Estimates for ideal, clean interfaces

## P4/nmm ZrSiSe(001) on P63/mmc GaS(0001)
ML-predicted r2SCAN+rVV10 results
remark: this method failed a lab check: work of separation
work of separation: 0.2 J/m²

## trititanium aluminide (10-10) [P6<sub>3</sub>/mmc]/NbPd<sub>3</sub>(101) [I4/mmm] interface
ML-predicted r2SCAN+rVV10 results
work of separation: 5 J/m²